1. Sr$_{8}$H$_{3}$Cl$_{9}$O$_{2}$ [C2/m]: ML-r2SCAN and r2SCAN+rVV10 electronic permittivity 2.94
2. Sc2(NH2)F5 [C2]: ML-HSE electronic permittivity 2.28
3. SeBeS2 [I-42d]: ML-HSE06, on the structure from r2SCAN electronic permittivity in HSE06 6.43
4. CuK$_{5}$As$_{2}$ [P4/nbm]: ML-r2SCAN and r2SCAN+rVV10 electronic permittivity 5.34
5. BaCSO$_{6}$ [P2$_{1}$]: ML-r²SCAN electronic permittivity by r2SCAN 2.51
6. Cs2NaCrBr6 [Cmcm]: ML-HSE electronic permittivity 3.24
7. C$_{3}$F [R$\bar{3}$m]: ML-HSE electronic permittivity 4.14
8. SrHfAl4O9 [R3]: ML-r2SCANh electronic permittivity 3.12
9. Al$_{2}$SrBa$_{2}$As$_{4}$ [C2/m]: ML-r2SCAN and r2SCAN+rVV10 electronic permittivity 9.1
10. CaTiAl2O6 [C222]: ML-HSE electronic permittivity 3.28
11. Sn$_{2}$Ni$_{2}$VY [Pmn2$_{1}$]: ML-HSE electronic permittivity 22.0
12. NbTiCaTlO$_{6}$ [R3]: ML-r²SCAN electronic permittivity 5.59